Estimated by a model fitted to DFT

AlP(110) [F-43m] on a LaRhO₃(100) [Pnma] substrate; estimated r2SCAN+rVV10; work of separation 2.6 J/m²
Pnma NiSi(111) on Pnma Ca2Si(011); estimated r2SCAN+rVV10 (remark: this method failed a lab check: work of separation); work of separation 2.2 J/m²
Ru(0001) on LiNbO3(11−20) (lithium niobate structure); estimated r2SCAN+rVV10 (remark: this method failed a lab check: a work of adhesion's change between two substrates); work of separation 1.5 J/m²
Al(111) [Fm-3m] on a NaN₃(11-20) [R-3m] substrate; estimated r2SCAN+rVV10 (remark: this method failed a lab check: work of separation); work of separation 0.4 J/m²
Au(111)/pseudobrookite-structured Ta₃N₅(110); estimated r2SCAN+rVV10 (remark: this method failed its lab check); work of separation 1 J/m²
Pb(111)/scheelite-structured HfGeO₄(001); estimated r2SCAN+rVV10 (remark: this method failed a lab check: a work of adhesion's change between two substrates); work of separation 0.5 J/m²
PdHg(110) [P4/mmm] on a TaNi₂(001) [I4/mmm] substrate; estimated r2SCAN+rVV10; work of separation 3 J/m²
IrO₂(100) [P4₂/mnm] on a RuAl₂(111) [Fddd] substrate; estimated r2SCAN+rVV10 (remark: this method failed a lab check: work of separation); work of separation 3.6 J/m²